Estimates for ideal, clean interfaces

1. F-43m BeS (111)B on top of P-3m1 CaZn2As2 (0001): estimated r2SCAN+rVV10 work of separation 1.04 J/m²